Estimates for ideal, clean interfaces

We ran surrogate r2SCAN+rVV10 on P4/nmm TaMoN(001) on Fm-3m Cs2GeF6(110) (remark: this method failed a lab check: work of separation) and found that its work of separation W_sep is 0.7 J/m². We ran surrogate r2SCAN+rVV10 on a film of FeCo(110) on Cd(0001) and found that its work of separation W_sep is 2.2 J/m². When a film of Th₃N₄(0001) on Cs₂S₃(110) is calculated with surrogate r2SCAN+rVV10, the work of separation W_sep is 0.4 J/m². We ran surrogate r2SCAN+rVV10 on a film of As(0001) on TiAl(001) and found that its work of separation W_sep is 2.9 J/m². We ran surrogate r2SCAN+rVV10 on a film of Pb(100) on NiSi(001) and found that its work of separation W_sep is 1.6 J/m². When a film of NdPt₂(110) on Al(111) is calculated with surrogate r2SCAN+rVV10, the work of separation W_sep is 3.1 J/m². We ran surrogate r2SCAN+rVV10 on P63/mmc Nb4AlC3(0001) on Pnma HfSi(110) and found that its work of separation W_sep is 3.7 J/m². We ran surrogate r2SCAN+rVV10 on a film of Sc₂C(0001) on WS₂(0001) (remark: this method failed a lab check: work of separation) and found that its work of separation W_sep is 2.6 J/m². We ran surrogate r2SCAN+rVV10 on a film of Rb₂TeCl₆(100) on RuIn₃(001) and found that its work of separation W_sep is 0.3 J/m². When a film of MnPS₃(001) on B₆P(0001) is calculated with surrogate r2SCAN+rVV10, the work of separation W_sep is 1.4 J/m². We ran surrogate r2SCAN+rVV10 on I4mm BaSrTi2O6(100) [perovskite (110)] on Pnma NdRhO3(100) and found that its work of separation W_sep is 3 J/m². When a film of Rh(111) on trigonal SiO₂(01-11) is calculated with surrogate r2SCAN+rVV10 (remark: this method failed a lab check: work of separation), the work of separation W_sep is 1.9 J/m². We ran surrogate r2SCAN+rVV10 on a film of LaGa₂(10-12) on BaZrO₃(100) (remark: this method failed a lab check: work of separation) and found that its work of separation W_sep is 1.8 J/m². We ran surrogate r2SCAN+rVV10 on a film of Cd(0001) on TlBiS₂(10-14) (remark: this method failed a lab check: work of separation) and found that its work of separation W_sep is 0.6 J/m². We ran surrogate r2SCAN+rVV10 on a film of ThSe(100) on YZn(111) and found that its work of separation W_sep is 1.6 J/m². We ran surrogate r2SCAN+rVV10 on a film of Ni₂B(110) on Cu(110) and found that its work of separation W_sep is 4.1 J/m². We ran surrogate r2SCAN+rVV10 on a film of BaAg₂(011) on MgCl₂(0001) (remark: this method failed a lab check: work of separation) and found that its work of separation W_sep is 0.4 J/m². When a film of HoTl(111) on cubic C(100) is calculated with surrogate r2SCAN+rVV10 (remark: this method failed a lab check: work of separation), the work of separation W_sep is 3.3 J/m². When P-3m1 BaMg2Bi2(10-11) on P-31m CaSb2O6(11-20) is calculated with surrogate r2SCAN+rVV10, the work of separation W_sep is 1.2 J/m². We ran surrogate r2SCAN+rVV10 on a film of Co₂FeAl(100) on InP(110) (remark: this method failed a lab check: work of separation) and found that its work of separation W_sep is 2.8 J/m². We ran surrogate r2SCAN+rVV10 on a film of ScB₁₂(110) on TbMg(110) and found that its work of separation W_sep is 3.5 J/m². When a film of Na(100) on Ta₂C(0001) is calculated with surrogate r2SCAN+rVV10, the work of separation W_sep is 1.3 J/m². We ran surrogate r2SCAN+rVV10 on a film of HfH₂(101) on YCuO₂(10-10) (remark: this method failed a lab check: work of separation) and found that its work of separation W_sep is 1.3 J/m². When a film of NdSe(100) on YGa₂(10-11) is calculated with surrogate r2SCAN+rVV10, the work of separation W_sep is 1.3 J/m².